compound	space group	system	theory	ionisation energy of the defect's deepest level with respect to the closer band edge [eV]
La2O3	P-3m1	interstitial C	ML-r²SCAN, against HSE06's band edges	2.54